Rough figures, taken from calculations and perturbed at random

approximate HSE gives the complex formed by a W dopant on a Hf site and a Ba dopant on a Hf site in monoclinic hafnium dioxide in P2$_1$/c, No. 14 (remark: the host may rearrange around Ba_Hf–W_Hf(+3); the host may rearrange around Ba_Hf(+1); a lower state of Ba_Hf(+1) may be missing) a binding energy (positive if they attract) (Fermi level at the host's own trapped hole's level) of -0.82 eV.